AgCu2AsS4 in Pmn21 was studied in ML-r²SCAN, where its absolute value of the hydrostatic piezoelectric modulus dh equals 0.64 pC/N.
Within ML-r2SCAN+rVV10 and r2SCAN, BiP2AlSe4 in I-42m is found to have an absolute value of the hydrostatic piezoelectric modulus dh of 1.04 pC/N.
As1 P3 Sn2 Zn2 in C2, #5 was studied in ML-r²SCAN, where its absolute value of the hydrostatic piezoelectric modulus dh equals 0.28 pC/N.
MgBeSe2 in Pmc21 was studied in ML-r²SCAN, where its absolute value of the hydrostatic piezoelectric modulus dh equals 0.58 pC/N.
Within ML-r²SCAN, sodium hexafluorotitanate (Na2TiF6) in P63mc, #186 is found to have an absolute value of the hydrostatic piezoelectric modulus dh of 2.45 pC/N.
Within ML-r²SCAN, Ba3 Ga4 O9 in Cmm2, #35 is found to have an absolute value of the hydrostatic piezoelectric modulus dh of 0.99 pC/N.
Bi1 Br1 O3 Se1 in P212121, #19 was studied in ML-r²SCAN, where its absolute value of the hydrostatic piezoelectric modulus dh equals 0.00 pC/N.
MoAuAsS in P3m1 was studied in ML-r²SCAN, where its absolute value of the hydrostatic piezoelectric modulus dh equals 0.69 pC/N.
ordered Hg0.5Zn0.5S in P-4m2, #115 was studied in ML-r2SCAN+rVV10 and r2SCAN, where its absolute value of the hydrostatic piezoelectric modulus dh equals 0.01 pC/N.
Within ML-r²SCAN, CuZn2KS4 in I-42m is found to have an absolute value of the hydrostatic piezoelectric modulus dh of 0.07 pC/N.
Within ML-r²SCAN, Ca4 O1 P1 Sb1 in I4mm, #107 is found to have an absolute value of the hydrostatic piezoelectric modulus dh of 4.38 pC/N.
Bi1 O6 Sc2 V1 in P1, #1 was studied in ML-r2SCAN+U and HSE06, where its absolute value of the hydrostatic piezoelectric modulus dh equals 13.33 pC/N.
Within ML-r2SCAN+rVV10 and r2SCAN, Al1 In1 S1 Te3 Zn1 in P1, #1 is found to have an absolute value of the hydrostatic piezoelectric modulus dh of 1.33 pC/N.
Within ML-r²SCAN, Ag2 Al3 In1 O12 P2 in P4mm, #99 is found to have an absolute value of the hydrostatic piezoelectric modulus dh of 0.42 pC/N.
Within ML-r²SCAN, Al2 Bi2 Si1 Sn3 in I-42d, #122 is found to have an absolute value of the hydrostatic piezoelectric modulus dh of 0.23 pC/N.
Bi1 Cl1 O3 Te1 in P212121, #19 was studied in ML-r²SCAN, where its absolute value of the hydrostatic piezoelectric modulus dh equals 0.00 pC/N.